These calculated values have been blurred a little, so none is exact

approximate r2SCAN gives In_i carrying total charge +3 in AlAs (space group F-43m) (zinc-blende) a migration barrier (in all three dimensions) of 1.62 eV.
approximate r2SCAN gives interstitial Pd atoms carrying total charge 0 in bulk hexagonal BN an activation energy for migration (within the (0 0 1) plane) of 0.48 eV.